# Machine-learning estimates for known or invented materials (not simulated directly)

| Crystal | Space group | System | Method | Remark | Result |
|---|---|---|---|---|---|
| NaZrCl₄ | P2₁/c | - | ML-r²SCAN+rVV10 | - | bulk modulus 20.0 GPa |
| WMn₄Pt(100) | F4̄3m | - | ML-r2SCAN meta-GGA | - | specific surface energy 2.25 J m⁻² |
| amorphous ZrO₂ with a Pt₃In metal gate | - | - | ML-r2SCAN meta-GGA | a learned potential made the glass | unrelaxed W_sep 1.22 J m⁻² |
| Cu(100)/BeS(110), lattice match 2 | - | - | ML-r²SCAN+rVV10 | this method failed a lab check | interface separation energy 0.94 J m⁻² |
| Rh2GeTe3 | P21/m | - | ML-r2SCAN meta-GGA | - | heat of formation -0.40 eV atom⁻¹ |
| HfAcCu₂ | Fm3̄m | - | ML-DFT (PBEsol) | - | heat of formation 0.03 eV atom⁻¹ |
| Cs₂CeBi₂S₆(111) | C2/m | - | ML-r²SCAN+rVV10 | - | E_vac − E_VBM 4.73 eV |
| P6/mmm CoSn(10-10) on R-3 CaPdF6(01-12) | - | - | ML-r²SCAN+rVV10 | this method failed a lab check | interface separation energy 2.72 J m⁻² |
| amorphous SiO2/HfO2 with an oxide layer of 50% Al and 50% V | - | - | ML-r2SCAN meta-GGA | a learned potential made the glass; this method failed a lab check; the HfO2 is largely crystalline | change in threshold voltage 0.029 V |
| MnMoO4 | P2/c | - | ML-r²SCAN+U | - | shear modulus μ 48.0 GPa |
| Ti2InMo2Pt | P-43m | - | ML-r2SCAN meta-GGA | - | shear modulus μ 72 GPa |
| LaAgTeS | Pm | - | ML-r²SCAN+rVV10 | - | electron effective mass 0.61 m0 |
| PuGe₃H₂Se₃S₃ | C2/m | - | ML-r2SCAN meta-GGA | - | heat of formation -0.57 eV atom⁻¹ |
| Ga₂TiO₅(110) | P2₁/c | - | ML-r²SCAN+rVV10 | - | E_vac − E_VBM 7.53 eV |
| CrOS | C2/m | - | ML-r2SCAN meta-GGA | - | heat of formation -1.54 eV atom⁻¹ |
| silver | - | isolated Ge solute atom | ML-r2SCAN meta-GGA | - | E_sol relative to the pure solute element 0.46 eV |
| Fd-3m Si(100) on I4/m Ga2Te5(121) | - | - | ML-r²SCAN+rVV10 | this method failed a lab check | interface separation energy 1.34 J m⁻² |
| Ba2ZnBi6 | C2/m | (10-1) surface | ML-r²SCAN+rVV10 | - | specific surface energy 0.45 J m⁻² |
| Sr₄B₆O₁₂Te(100) | I4̄3m | from the bulk band edges | ML-HSE06 hybrid DFT | - | E_vac − E_VBM 5.93 eV |
| Sr₄Re₃Ag₆Po₂Br₂₂ | P1̄ | - | ML-HSE06 hybrid DFT | - | predicted VBM–CBM gap 1.46 eV |
| A15 tungsten | - | isolated Rh solute atom | ML-r2SCAN meta-GGA | - | E_sol relative to the pure solute element -0.01 eV |
| Hf4Ta4NbVC10 | C2/m | - | ML-r2SCAN meta-GGA | - | Drude plasma energy ħΩ_p 4.51 eV |
| thallium tellurite | P2₁/c | Pb substituting for Tl (Pb(Tl)), in the growth regime where the defect forms most readily | ML-r²SCAN+rVV10 with HSE06 band edges | further charges may be stable | E_form (EF at midgap) 0.18 eV |
| CuBe₃₁O₃₂ | Fmm2 | - | ML-G0W0 with spin-orbit coupling | - | predicted VBM–CBM gap 4.19 eV |